Values estimated by a neural network (not calculations).

- β-AlGaO3–β-Al0.25In0.25Ga1.5O3 heterointerface, coherently strained to (010)-oriented β-Al0.5In0.25Ga1.25O3: an ML model of a dielectric-dependent hybrid + SOC (remark: this method failed a lab check) hole barrier from the first layer into the second -0.02 eV
- β-(AlxGa1−x)2O3 (x = 0.125)–β-Al0.75In0.5Ga0.75O3 heterointerface, coherently strained to (001)-oriented β-Ga2O3: an ML model of a dielectric-dependent hybrid + SOC (remark: this method failed a lab check) hole barrier from the first layer into the second -0.11 eV
- β-Al1.5In0.25Ga0.25O3–β-AlxIn1−xGaO3 (x = 0.75) heterointerface, coherently strained to (−201)-oriented β-Al0.75Ga1.25O3: an ML model of a dielectric-dependent hybrid + SOC (remark: this method failed a lab check) hole barrier from the first layer into the second -0.23 eV
- LaScO3/KSbO3 on KTaO3(001): an ML model of a dielectric-dependent hybrid + SOC (remark: this method failed a lab check) hole barrier from the first layer into the second 0.34 eV
- Sr0.5Pb0.5Hf0.25Sn0.75O3–PbSnxTi1−xO3 (x = 0.5) heterointerface, coherently strained to (001)-oriented LaInO3: an ML model of a dielectric-dependent hybrid + SOC (remark: this method failed a lab check) hole barrier from the first layer into the second -0.27 eV
- SrTixGe1−xO3 (x = 0.75)–NaTaO3 heterointerface, coherently strained to (001)-oriented SrTiO3: an ML model of a dielectric-dependent hybrid + SOC (remark: this method failed a lab check) hole barrier from the first layer into the second 0.54 eV
- YGa0.75Sc0.25O3/LaAl0.75Ga0.25O3 on YGa0.75Sc0.25O3(001): an ML model of a dielectric-dependent hybrid + SOC (remark: this method failed a lab check) hole barrier from the first layer into the second -0.16 eV
- KTaxNb1−xO3 (x = 0.75)–KxNa1−xNbO3 (x = 0.5) heterointerface, coherently strained to (001)-oriented SrTiO3: an ML model of a dielectric-dependent hybrid + SOC (remark: this method failed a lab check) hole barrier from the first layer into the second -0.16 eV